Estimates for ideal, clean interfaces

formula & method & remark & work of separation [J/m²] \\
\hline
tetragonal PaAs2(001) covered by cubic TiC(100) & ML-r2SCAN+rVV10 & - & 1.13 \\
rhombohedral KLaS2(10-11) covered by tetragonal MoSi2(101) & ML-r2SCAN+rVV10 & this method failed a lab check: work of separation & 0.9 \\
rhombohedral NiTiO3(0001) covered by L12 Ni3Si(111) & ML-r2SCAN+rVV10 & this method failed a lab check: work of separation & 1.33 \\
hexagonal Pt2Si3(0001) covered by cubic ZrRu(110) & ML-r2SCAN+rVV10 & - & 3.85 \\
Pb(001)/ReO3(110) interface & ML-r2SCAN+rVV10 & this method has passed no lab check, and failed one on pairs that react & 0.55 \\
orthorhombic Ca2Ga2O5(010) covered by rhombohedral ZnPtF6(01-12) & ML-r2SCAN+rVV10 & - & 1.32 \\
tetragonal SrTiN2(001) covered by tetragonal Cu2CdSiTe4(001) & ML-r2SCAN+rVV10 & - & 0.71 \\
Pt(111)/Ta2Si(101) interface & ML-r2SCAN+rVV10 & this method has passed no lab check, and failed one on pairs that react & 5.17 \\
Pnna BiNbO4(100) on P42/mnm MnF2(101) & ML-r2SCAN+rVV10 & - & 1.01 \\
Pm-3m LaCd(100) on R-3 La4Ti3O12(0001) & ML-r2SCAN+rVV10 & this method failed a lab check: work of separation & 1.56 \\
L12 Ni3Si(110) covered by hexagonal TaB2(10-11) & ML-r2SCAN+rVV10 & - & 4.21 \\
I41/amd BaCu2O2(001) on I-42d CdGeAs2(100) & ML-r2SCAN+rVV10 & - & 1.32 \\
P41212 Ti5Si4(100) on Cmmm Ta5B6(010) & ML-r2SCAN+rVV10 & - & 4.57 \\
hexagonal PbI2(0001) [4H polytype] covered by tetragonal Sr3Ti2O7(001) & ML-r2SCAN+rVV10 & - & 0.25 \\
orthorhombic PdS2(001) covered by tetragonal CoPt(101) & ML-r2SCAN+rVV10 & this method failed a lab check: work of separation & 1.23 \\
orthorhombic YGe(001) covered by β-Mo2N(100) & ML-r2SCAN+rVV10 & - & 2.24 \\
tetragonal W5Si3(101) covered by monoclinic Pt3Si(110) & ML-r2SCAN+rVV10 & - & 3.82 \\
I4/mmm MoSi2(101) on F-43m InSb(110) & ML-r2SCAN+rVV10 & this method failed a lab check: work of separation & 1.16 \\
palmierite-type Sr3V2O8(0001) covered by CaCu5-type YCo5(0001) & ML-r2SCAN+rVV10 & this method failed a lab check: work of separation & 0.9 \\
cubic TiW(111) [bcc (111)] covered by NaCl-type ErAs(100) & ML-r2SCAN+rVV10 & - & 2.5 \\
B2 PrMg(110) covered by hexagonal Mg(10-10) & ML-r2SCAN+rVV10 & - & 1.52 \\
cubic RbH(110) covered by hexagonal V2AlC(0001) & ML-r2SCAN+rVV10 & this method failed a lab check: work of separation & 1.31 \\
Fe(110)/NbSi2(0001) interface & ML-r2SCAN+rVV10 & this method has passed no lab check, and failed one on pairs that react & 4.5 \\
orthorhombic SrCO3(101) covered by cubic SrO(100) & ML-r2SCAN+rVV10 & - & 0.66 \\
Fm-3m Ac(111) on Pm-3m YbHg(110) & ML-r2SCAN+rVV10 & - & 1.68 \\
PbFCl-type BaHCl(001) covered by fcc Au(111) & ML-r2SCAN+rVV10 & this method failed a lab check: work of separation & 0.5 \\
Pm-3m TiRe(100) on R-3m Bi2Te2S(0001) & ML-r2SCAN+rVV10 & this method failed a lab check: work of separation & 2.04 \\
hexagonal InN(0001)A covered by trigonal Nd2O2S(0001) & ML-r2SCAN+rVV10 & - & 1.79 \\
C15 LuIr2(111) covered by cubic MgAu(110) & ML-r2SCAN+rVV10 & - & 2.88 \\
Pm-3m MgAu(111) on Pm-3m LaB6(111) & ML-r2SCAN+rVV10 & - & 1.43 \\
hexagonal TiB2(0001) covered by face-centered cubic Ni(111) & ML-r2SCAN+rVV10 & - & 5.7 \\
trigonal AlPO4(10-10) covered by fcc Pt(111) & ML-r2SCAN+rVV10 & this method failed a lab check: work of separation & 0.69 \\